compound & space group & system & theory & remark & result \\
\hline
ScGa3As4 & P-43m, #215 & neutral arsenic vacancy defect (v(As)), As-rich & ML-r²SCAN+rVV10 & - & formation energy 3.3 eV \\
(SiO2)0.39(ZrO2)0.35(SrO)0.26 glass & - & - & ML-r²SCAN+rVV10 & a learned potential made the glass & formation energy -3.3 eV/atom \\
CoC2N4H2 (cobalt hydrogencyanamide) & Pnnm, #58 & neutral nitrogen vacancy defect (v(N)), N-rich & ML-r²SCAN & - & formation energy 1.5 eV \\
(SiO2)0.836(Y2O3)0.058(TiO2)0.063(MgO)0.042 glass & - & - & an ML model of a learned potential & - & density 2.5 g/cm³ \\
amorphous Ti0.6Dy0.4O1.8 on 4H-SiC & - & - & ML-r²SCAN with hybrid band edges & a learned potential made the glass; this method failed a lab check; 4f levels left out & electron barrier -0.3 eV \\
amorphous Si85Al15 oxynitride with 9% N & - & - & ML-r²SCAN & a learned potential made the glass & estimated gap with tail states 4.4 eV \\
Al(SH)Se(001) surface & Cm, #8 & - & ML-r²SCAN+rVV10 & - & ionization energy 5.8 eV \\
YMg5Bi & Cmcm, #63 & - & ML-r²SCAN & - & bulk modulus 44 GPa \\
Ba8Zr6Nb4Si9O48 & I-4m2 & - & ML-r²SCAN+U and HSE06 & - & electronic permittivity 3.6 \\
MgInGaSe4 bilayer & - & - & ML-r²SCAN+rVV10 & this method failed a lab check & work of separation 0.26 J/m² \\
K42Ga29Te29 glass & - & - & ML-r²SCAN+rVV10 & a learned potential made the glass & formation energy -0.6 eV/atom \\
LaSn3 (100)/GeS2 (001) Schottky contact & - & - & ML-r²SCAN+rVV10 with HSE06 band edges & this method failed a lab check & electron barrier 0.9 eV \\